# Values estimated by a neural network for known or invented materials (not calculations)

formula; symmetry; system; functional; remark; result
Pt3RhSn4Zr2; P-4m2, no. 115; -; ML-r²SCAN; -; ΔEf -0.62 eV atom⁻¹
amorphous Si18.5In14.9B2.9O63.7; -; -; ML-r²SCAN+rVV10; a learned potential made the glass; formation energy E_f -2.45 eV atom⁻¹
Ba5Cl2O9Ta2; P6_3/mmc, no. 194; -; ML-r²SCAN; -; electronic part of the relative permittivity at the r²SCAN level 3.33
Mn2(PO4)(OH); Pnnm; -; ML-r²SCAN+U; -; ΔEf -2.19 eV atom⁻¹
body-centered tetragonal In; -; dilute Si impurity; ML-r²SCAN; -; enthalpy of dissolution of the solute from its elemental form 1.24 eV
Na16In4GeSe12; I23; -; ML-HSE06; without LO-TO splitting; ω_max(Γ) 244 cm-1
Pt3Te4/AlGaAs2(001); -; -; ML-r²SCAN; -; interfacial energy 0.57 J m⁻²
Mn2NiO4; Pbcm, no. 57; -; ML-r²SCAN+U and HSE06; -; total (electronic + ionic) dielectric constant 13.8
AgAs2Ge3S10; I4/m, no. 87; -; ML-HSE06; -; predicted energy band gap 0.32 eV
amorphous Ge23.1Ti6.8La4.1O66; -; -; an ML model of a learned potential; -; volumetric mass density 3.96 g/cc
Ni3S8Ta2; Pbam, no. 55; -; ML-r²SCAN; without LO-TO splitting; ω_max(Γ) 414 cm-1
Ba4HfN4; P-1, no. 2; at 300 K; ML-r²SCAN; -; lattice contribution to thermal conductivity in the isotopically pure limit 1.01 W m⁻¹ K⁻¹
(110) CrGeO6Pd surface; P4_2nm, no. 102; from the bulk band edges; ML-HSE06; -; ionisation energy 8.10 eV
Li3Y7Ge2S8; P-1; -; ML-r²SCAN+rVV10; -; ΔEf -1.96 eV atom⁻¹
amorphous Y18.1Mg16.1Si4.1Ta2.9O58.8; -; -; ML-r²SCAN; a learned potential made the glass; predicted bandgap energy with band tails included 4.06 eV
amorphous Si0.783N0.217:H (17 at.% H, 2.273 g/cm3); -; -; ML-r²SCAN; a learned potential made the glass; static dielectric constant 12.9
(10-11) Ge2Nb8Sc7Y7 surface; P-31m, no. 162; -; ML-r²SCAN+rVV10; -; surface formation energy 1.53 J m⁻²
amorphous Sr29.9Si13.4O56.7; -; -; ML-r²SCAN; a learned potential made the glass; energy of formation -3.15 eV atom⁻¹
amorphous Si21.6Zn15.3Mg2.4O60.8; -; -; ML-r²SCAN with HSE06's shift; "a learned potential made the glass; this method failed a lab check"; predicted Tauc-plot optical bandgap 4.39 eV
amorphous Si21.6B12.8Ge1.1O64.5; -; -; ML-r²SCAN with HSE06's shift; "a learned potential made the glass; this method failed a lab check"; predicted Tauc-plot optical bandgap 7.36 eV
Bi2CsIn4; P4_2/mnm, no. 136; -; ML-r²SCAN+rVV10; -; predicted energy band gap 0.00 eV
MgNiSc3; Cmc2_1, no. 36; -; ML-r²SCAN, from the Fermi surface; -; mean intraband plasma frequency 2.13 eV
NpO6Te; P4/nmm, no. 129; -; ML-r²SCAN+U; -; ΔEf -1.91 eV atom⁻¹
amorphous Ge oxynitride with 40% N; -; -; ML-r²SCAN; a learned potential made the glass; energy of formation -1.42 eV atom⁻¹
BaMgS3; R-3, no. 148; -; ML-r²SCAN+rVV10; -; predicted energy band gap 2.07 eV
amorphous Al13.7Hf9.6Y8.1Zr5.5O63; -; -; ML-r²SCAN with HSE06's shift; "a learned potential made the glass; this method failed a lab check"; predicted Tauc-plot optical bandgap 5.53 eV
cubic PrH2(111) on monoclinic Pd5B2(201); -; -; ML-r²SCAN+rVV10; this method failed a lab check; work of separation per unit area 2.46 J m⁻²
(001) AlHgMn2 surface; P4/mmm, no. 123; -; ML-r²SCAN; -; workfunction 4.16 eV
cubic PbTe(111)/monoclinic Y2MoO6(010) heterostructure, lattice match 2; -; -; ML-r²SCAN+rVV10 with HSE06 band edges; -; ΔEv (PbTe relative to Y2MoO6) 3.09 eV
interface between Tc3Mo and amorphous Al2O3; -; -; ML-r²SCAN; a learned potential made the glass; work of separation with slabs frozen at the interface geometry 2.24 J m⁻²
AgCa3S9Y; P2_1/m, no. 11; at 300 K; ML-r²SCAN; -; lattice contribution to thermal conductivity in the isotopically pure limit 1.35 W m⁻¹ K⁻¹
CaO4Sc2; P3, no. 143; -; ML-r²SCAN; -; orientation-averaged linear expansion coefficient α(300 K) 9.6 ppm/K